Learned estimates of DFT results for possibly hypothetical materials (not simulated directly).

ML-r2SCAN run on Sc3AuP (Pm-3m) finished: plasma frequency = 2.76 eV